| Compound | Space group | Theory | Static relative permittivity |
|---|---|---|---|
| Fe2MoO6 | C2 | ML-r2SCAN+U and HSE06 | 9.9 |
| emplectite BiCuS2 | - | ML-r2SCAN+rVV10 | 24.8 |
| LaGaFeCuO5 | P-6m2 | ML-DFT (r2SCAN) | 18.6 |
| Zn2VCuF8 | P-1 | ML-r2SCAN and HSE06 | 7.8 |
| Mo2VO5 | C2/c | ML-r2SCAN+U and PBEsol+U | 16.8 |
| RaLaGa3O7 | P21 | ML-DFT (r2SCAN) | 12.9 |
| Nd3SbS6 | Pnnm | ML-DFT (r2SCAN) | 28.5 |
| Li4Ga3Ge3O12Cl | P-43n | ML-DFT (r2SCAN) | 5.57 |